Predictions of a model fitted to DFT for possibly hypothetical materials.

According to ML-r2SCAN+rVV10, La3RhTe2 [I4/mmm, #139] has a hyperbolic window width of 0.000 eV. According to ML-r²SCAN, Ba2MgIn7 [P-4m2] has a hyperbolic window width of 0.000 eV. At the ML-r²SCAN level, Sc5Si3Nb [P63/mcm] shows a hyperbolic window width of 0.000 eV. According to ML-r²SCAN, Zn6Ga2Pd2Pt3Au5 [Immm, #71] has a hyperbolic window width of 0.000 eV. At the ML-r²SCAN level, ZrNi2Zn2 [C2/m, #12] shows a hyperbolic window width of 0.000 eV. At the ML-r2SCAN+rVV10 level, Y4NTe2S [P2/m, #10] shows a hyperbolic window width of 0.143 eV. At the ML-r²SCAN level, La4Ge2Ir3Rh [P4/nmm] shows a hyperbolic window width of 0.000 eV. At the ML-r²SCAN level, Ag8Au2In [C2/m, #12] shows a hyperbolic window width of 0.000 eV. At the ML-r²SCAN level, SrAuZn3 [I4mm, #107] shows a hyperbolic window width of 0.000 eV. At the ML-r²SCAN level, ScGa3Ge [I4mm] shows a hyperbolic window width of 0.000 eV. According to ML-r2SCAN+U, iron(II) chromate [Cmmm, #65] has a hyperbolic window width of 0.000 eV. At the ML-r²SCAN level, Hf3S4 [P63/m, #176] shows a hyperbolic window width of 0.000 eV. According to ML-r²SCAN, Y4Cu5As8 [Amm2, #38] has a hyperbolic window width of 0.495 eV. At the ML-r²SCAN level, ScAl2ZnTa2 [P-3m1] shows a hyperbolic window width of 0.000 eV. According to ML-r²SCAN, In2O [P6222] has a hyperbolic window width of 0.000 eV. According to ML-r²SCAN, Y3Lu4ScPt8 [I4/m, #87] has a hyperbolic window width of 0.000 eV. At the ML-r²SCAN level, Ba2Mn3Ga [Fmmm, #69] shows a hyperbolic window width of 0.000 eV. According to ML-r²SCAN, Pt5Cu7 [C2/m, #12] has a hyperbolic window width of 0.000 eV. According to ML-r²SCAN, HfTiNb4 [P2/m, #10] has a hyperbolic window width of 0.000 eV. According to ML-r2SCAN+rVV10, Sr2Au2Bi [I-4m2, #119] has a hyperbolic window width of 0.000 eV. At the ML-r²SCAN level, WZn2 [I4/mmm, #139] shows a hyperbolic window width of 0.000 eV. At the ML-r²SCAN level, Ca3Fe8Ag [R3m] shows a hyperbolic window width of 0.000 eV. According to ML-r²SCAN, DyHf6BePb6C5 [Amm2, #38] has a hyperbolic window width of 0.123 eV. At the ML-r²SCAN level, Zr4Pt [I4/m, #87] shows a hyperbolic window width of 0.000 eV. According to ML-r²SCAN, Sc5PdGa4 [P4/mmm, #123] has a hyperbolic window width of 0.000 eV. According to ML-r²SCAN, W5NiIr4 [P4/mmm, #123] has a hyperbolic window width of 0.000 eV. At the ML-r²SCAN level, Sr12La4In5Sb15Rh8 [P2/m, #10] shows a hyperbolic window width of 0.017 eV. At the ML-r²SCAN level, InGa6Ge3P [P-6m2] shows a hyperbolic window width of 0.000 eV. At the ML-r²SCAN level, Zr2SnGeSbTe [P4mm, #99] shows a hyperbolic window width of 0.086 eV. According to ML-r²SCAN, LaMn4Ga8 [I4/mmm] has a hyperbolic window width of 0.000 eV. According to ML-r²SCAN, Hf3Ru3Ge2Si [P-62m, #189] has a hyperbolic window width of 0.606 eV. According to ML-r²SCAN, BaSc5In4 [P4/mmm, #123] has a hyperbolic window width of 0.000 eV.